Estimates for ideal, clean interfaces

ML-r2SCAN+rVV10 predicts that Be(0001) on MoC(10−10) (tungsten carbide structure) (remark: this method has passed no lab check, and failed one on pairs that react) has a separation work of 4.48 J m⁻². ML-r2SCAN+rVV10 predicts that a film of orthorhombic YGe(010) on monoclinic titanium monoxide (20-1) has an ideal work of separation (W_sep) of 2.43 J m⁻². ML-r2SCAN+rVV10 predicts that a film of trigonal silver subfluoride (10-10) on cubic zinc sulfide (110) (remark: this method failed a lab check: work of separation) has an ideal work of separation (W_sep) of 0.86 J m⁻². ML-r2SCAN+rVV10 predicts that a film of hexagonal titanium diboride (10-11) on antifluorite potassium sulfide (111) (remark: this method failed a lab check: work of separation) has an ideal work of separation (W_sep) of 0.44 J m⁻². ML-r2SCAN+rVV10 gives a film of cubic ZrRh3(110) on tetragonal titanium trialuminide (112) an ideal work of separation (W_sep) of 4.59 J m⁻². ML-r2SCAN+rVV10 predicts that a film of cubic Sc3InN(110) on cuprite cuprous oxide (110) (remark: this method failed a lab check: work of separation) has an ideal work of separation (W_sep) of 3.93 J m⁻². ML-r2SCAN+rVV10 predicts that a film of hexagonal terbium(10-10) on hexagonal aluminum nitride (11-20) (remark: this method failed a lab check: work of separation) has an ideal work of separation (W_sep) of 2.43 J m⁻². ML-r2SCAN+rVV10 predicts that titanium aluminide (101) bonded to N-terminated molybdenum mononitride (11−20) (remark: this method has passed no lab check, and failed one on pairs that react) has a separation work of 3.54 J m⁻². ML-r2SCAN+rVV10 gives a film of hexagonal molybdenum monocarbide (10-10) on orthorhombic lanthanum yttrium oxide (001) (remark: this method failed a lab check: work of separation) an ideal work of separation (W_sep) of 1.74 J m⁻². ML-r2SCAN+rVV10 gives a film of silica(001) (I-42d) on tetragonal Ca4Sb2O(001) an ideal work of separation (W_sep) of 2.14 J m⁻². ML-r2SCAN+rVV10 predicts that a film of antifluorite diiridium phosphide (110) on cubic rubidium fluoride (100) (remark: this method failed a lab check: work of separation) has an ideal work of separation (W_sep) of 0.39 J m⁻². ML-r2SCAN+rVV10 gives P-6m2 NbN(10-11) on Pmmn Cu3Sn(021) an ideal work of separation (W_sep) of 3.01 J m⁻². ML-r2SCAN+rVV10 gives a film of hexagonal tungsten disulfide (0001) on tetragonal Ba2HfS4(110) an ideal work of separation (W_sep) of 0.21 J m⁻². ML-r2SCAN+rVV10 predicts that a film of CsCl-type NdCd(100) on hexagonal LaGa2(0001) has an ideal work of separation (W_sep) of 2.58 J m⁻². ML-r2SCAN+rVV10 predicts that a film of tetragonal Ta2Se(001) on rhombohedral arsenic(0001) has an ideal work of separation (W_sep) of 0.36 J m⁻². ML-r2SCAN+rVV10 predicts that Fm-3m Mg2Si(110) on Fd-3m ZnAl2O4(110) has an ideal work of separation (W_sep) of 1.4 J m⁻². ML-r2SCAN+rVV10 predicts that a film of cubic LuMg(100) on orthorhombic strontium hafnate (010) (remark: this method failed a lab check: work of separation) has an ideal work of separation (W_sep) of 1.9 J m⁻². ML-r2SCAN+rVV10 gives Pa-3 PdAs2(110) on F-43m TiPtGe(100) (remark: this method failed a lab check: work of separation) an ideal work of separation (W_sep) of 2.16 J m⁻². ML-r2SCAN+rVV10 predicts that a film of fcc nickel(100) on trigonal tantalum hemicarbide (10-10) has an ideal work of separation (W_sep) of 5.76 J m⁻². ML-r2SCAN+rVV10 predicts that a film of orthorhombic platinum silicide (101) on cubic zirconium nitride (100) has an ideal work of separation (W_sep) of 2.48 J m⁻². ML-r2SCAN+rVV10 predicts that F-43m TiNiSn(110) on R-3m BaTiF6(01-12) has an ideal work of separation (W_sep) of 0.86 J m⁻². ML-r2SCAN+rVV10 gives iron(110) bonded to TiO2-terminated strontium titanate (001) (remark: this method failed a lab check: a work of adhesion's change between two substrates) a separation work of 1.95 J m⁻². ML-r2SCAN+rVV10 gives platinum(001) bonded to C-terminated Ti3AlC(001) (remark: this method has passed no lab check, and failed one on pairs that react) a separation work of 4.78 J m⁻². ML-r2SCAN+rVV10 gives P4/mmm Sr2Nb5O9(001) on R-3m Cs2O(10-14) (remark: this method failed a lab check: work of separation) an ideal work of separation (W_sep) of 1.83 J m⁻². ML-r2SCAN+rVV10 predicts that a film of B2 YAg(111) on fcc copper(100) has an ideal work of separation (W_sep) of 2.67 J m⁻². ML-r2SCAN+rVV10 gives R-3m B13C2(0001) on P4mm BaTiO3(100) (remark: this method failed a lab check: work of separation) an ideal work of separation (W_sep) of 2.81 J m⁻². ML-r2SCAN+rVV10 predicts that C2/m Nb6C5(021) on P63/mmc NbSe2(0001) has an ideal work of separation (W_sep) of 1.61 J m⁻². ML-r2SCAN+rVV10 predicts that Pm-3m HoTl(111) on C2/m Nb2Se(100) has an ideal work of separation (W_sep) of 1.94 J m⁻². ML-r2SCAN+rVV10 gives a film of orthorhombic platinum silicide (100) on cubic erbium antimonide (100) an ideal work of separation (W_sep) of 1.67 J m⁻². ML-r2SCAN+rVV10 predicts that I41/amd Sn(100) on Im-3m Ta(110) has an ideal work of separation (W_sep) of 3.01 J m⁻². ML-r2SCAN+rVV10 gives a film of hexagonal indium nitride (10-10) on tetragonal magnesium silicon arsenide (001) an ideal work of separation (W_sep) of 1.73 J m⁻². ML-r2SCAN+rVV10 predicts that a film of orthorhombic BaPd(111) on hexagonal vanadium aluminum carbide (0001) has an ideal work of separation (W_sep) of 2.39 J m⁻².